Surrogate-model predictions

tetragonal Mo5Ge3(110) on tetragonal Pt2Si(101) by ML-estimated r2SCAN+rVV10 => ideal work of separation (W_sep) 3.26 J/m²
rhombohedral RbLaO2(0001) on cubic Cs2TeBr6(111) by ML-estimated r2SCAN+rVV10 => ideal work of separation (W_sep) 0.29 J/m²
F-43m SiC(110) on P-3m1 MgI2(0001) by ML-estimated r2SCAN+rVV10 => ideal work of separation (W_sep) 0.27 J/m²
monoclinic ZrSe3(001) on t-ZrO2(001) by ML-estimated r2SCAN+rVV10 => ideal work of separation (W_sep) 0.33 J/m²
hexagonal HfB2(0001) on cubic Pd13Te3(111) by ML-estimated r2SCAN+rVV10 => ideal work of separation (W_sep) 4.83 J/m²
trigonal Sc2C(10-10) on hexagonal Sr(0001) by ML-estimated r2SCAN+rVV10 => ideal work of separation (W_sep) 1.14 J/m²
stannite-type Ag2ZnSnS4(001) on orthorhombic perovskite YScO3(100) by ML-estimated r2SCAN+rVV10 => ideal work of separation (W_sep) 0.64 J/m²
trigonal Ta2C(0001) on hexagonal Ta4AlC3(0001) by ML-estimated r2SCAN+rVV10 => ideal work of separation (W_sep) 6.45 J/m²
cubic LaRh2(100) on hexagonal Hf5Si3(10-10) by ML-estimated r2SCAN+rVV10 => ideal work of separation (W_sep) 3.94 J/m²
tetragonal WSi2(001) on cubic Pd3Sn(110) by ML-estimated r2SCAN+rVV10 => ideal work of separation (W_sep) 4.03 J/m²
hexagonal Zr5Al3C(0001) on hexagonal Zr(0001) by ML-estimated r2SCAN+rVV10 => ideal work of separation (W_sep) 3.69 J/m²
Ga(010) on a WO3(010) substrate by ML-estimated r2SCAN+rVV10 (remark: this method failed a lab check: a work of adhesion's change between two substrates) => separation work 0.73 J/m²
Im-3m W(110) on Pm-3m FeRh(111) by ML-estimated r2SCAN+rVV10 => ideal work of separation (W_sep) 4.81 J/m²
Pnma YAlO3(001) on Pnma CaTiO3(001) by ML-estimated r2SCAN+rVV10 => ideal work of separation (W_sep) 3.37 J/m²
cubic HfN(100) on monoclinic TaAs2(20-1) by ML-estimated r2SCAN+rVV10 => ideal work of separation (W_sep) 2.33 J/m²
CsCl-type TiRe(100) on orthorhombic Mo2C(010) by ML-estimated r2SCAN+rVV10 => ideal work of separation (W_sep) 5.59 J/m²
cubic FeCo(110) on cubic TlBr(110) by ML-estimated r2SCAN+rVV10 (remark: this method failed a lab check: work of separation) => ideal work of separation (W_sep) 1.07 J/m²
Pm-3n Nb3Ge(110) on P21/m PbTi3O7(100) by ML-estimated r2SCAN+rVV10 (remark: this method failed a lab check: work of separation) => ideal work of separation (W_sep) 2.23 J/m²
W(110) on a SrVO3(110) substrate by ML-estimated r2SCAN+rVV10 (remark: this method has passed no lab check, and failed one on pairs that react) => separation work 2.29 J/m²
γ-Ni(100) on cubic LuS(100) by ML-estimated r2SCAN+rVV10 => ideal work of separation (W_sep) 2.73 J/m²
cubic ZrN(100) on cubic V3Ge(110) by ML-estimated r2SCAN+rVV10 => ideal work of separation (W_sep) 3.87 J/m²
monoclinic Pt3Si(110) on hexagonal Sc2O2S(0001) by ML-estimated r2SCAN+rVV10 (remark: this method failed a lab check: work of separation) => ideal work of separation (W_sep) 0.99 J/m²
P42/mnm MoO2(001) on I41/amd Zr9S2(001) by ML-estimated r2SCAN+rVV10 => ideal work of separation (W_sep) 3.89 J/m²
orthorhombic PtGe2(110) on cubic YPd3(100) by ML-estimated r2SCAN+rVV10 => ideal work of separation (W_sep) 3.2 J/m²
fcc Cu(111) on orthorhombic Cs2P3(100) by ML-estimated r2SCAN+rVV10 (remark: this method failed a lab check: work of separation) => ideal work of separation (W_sep) 0.91 J/m²
P63/mmc Cd(0001) on I-4 InPS4(100) by ML-estimated r2SCAN+rVV10 (remark: this method failed a lab check: work of separation) => ideal work of separation (W_sep) 0.46 J/m²
orthorhombic Cs2Se3(110) on orthorhombic BaPdS2(010) by ML-estimated r2SCAN+rVV10 => ideal work of separation (W_sep) 0.44 J/m²
monoclinic MoO2(010) on tetragonal TiAl(101) by ML-estimated r2SCAN+rVV10 => ideal work of separation (W_sep) 3.46 J/m²
hexagonal Ta3AlC2(0001) on rutile-type RuO2(100) by ML-estimated r2SCAN+rVV10 => ideal work of separation (W_sep) 4.92 J/m²
NiAl(110) on a NbO(110) substrate by ML-estimated r2SCAN+rVV10 (remark: this method has passed no lab check, and failed one on pairs that react) => separation work 2.75 J/m²
cubic CuCl(110) on cubic NaCl(100) by ML-estimated r2SCAN+rVV10 => ideal work of separation (W_sep) 0.15 J/m²
GdFeO3-type SrRuO3(100) on trigonal PtSe2(0001) by ML-estimated r2SCAN+rVV10 => ideal work of separation (W_sep) 0.92 J/m²